Please note that all values here are machine-learned estimates of the indicated method's results, not actual calculations or measurements. Some random noise has been added.

The relaxed separation work (lower of the values for leaving the impurity on the film or on the substrate) that ML-r2SCAN+rVV10 assigns to the interface between CoAl(110) and TiO₂(101) (rutile type) containing C impurities at 1.3e15 cm⁻² (remark: this method failed a lab check: a work of adhesion's change between two substrates) is about 0.3 J m⁻².
With the ML-r²SCAN functional, the interface segregation energy for a substitutional Bi atom in the interfacial region of Cu/Si(001) (remark: an idealized interface) works out to about -1.11 eV.
Checked the ML-HSE06 interstitial trapping energy (energy before capture minus energy after, neutral charge states throughout) for the vacancy-centred N4V cluster in α-germanium after capturing an interstitial Ag atom and got 2.3 eV.
The short answer is that the ML-HSE06 attachment energy (one extra neutral interstitial joining a neutral cluster, positive if bound) for diamond-cubic Ge (Fd-3m) containing the Cl interstitial attached to a vacancy decorated with three Te on adjacent substitutional sites is about 2.18 eV.
